Estimates for ideal, clean interfaces

| crystal | method | remark | work of separation [J/m²] |
|---|---|---|---|
| Fm-3m LiBr(110)/Pnma YFeO3(100) interface | surrogate r2SCAN+rVV10 | - | 1.1 |
| P6_3/mmc Be(0001)/P6_3/m Si3N4(10-10) interface | surrogate r2SCAN+rVV10 | this method failed a lab check: work of separation | 2.2 |
| Pm-3m SrMg(110) on I41md NbP(001) | surrogate r2SCAN+rVV10 | - | 2.4 |
| I4/mmm Gd2BiO2(101)/P6/mmm TaB2(10-11) interface | surrogate r2SCAN+rVV10 | - | 1.5 |
| F-43m ZnS(111)A on P63/mmc Li3As(0001) | surrogate r2SCAN+rVV10 | - | 1 |
| I4/mcm Ta2Ni(101) on Im-3m V(100) | surrogate r2SCAN+rVV10 | - | 4.9 |
| Ibam SiS2(010)/F-43m ZnS(110) interface | surrogate r2SCAN+rVV10 | - | 0.2 |
| Pm-3m ScAl3(111)/R-3 La4Ti3O12(0001) interface | surrogate r2SCAN+rVV10 | this method failed a lab check: work of separation | 1.7 |
| Pnma LaGaO3(110)/Fm-3m Li2O(111) interface | surrogate r2SCAN+rVV10 | - | 0.9 |
| P4/nmm AgLaOS(001)/Fm-3m LiF(100) interface | surrogate r2SCAN+rVV10 | - | 0.5 |
| R-3m CsICl2(12-32)/I-42d AgGaSe2(110) interface | surrogate r2SCAN+rVV10 | - | 0.3 |
| P6_3/mmc Zr3Al3C5(0001)/Pmc2_1 ScAlN2(100) [wurtzite (11-20)] interface | surrogate r2SCAN+rVV10 | this method failed a lab check: work of separation | 2.5 |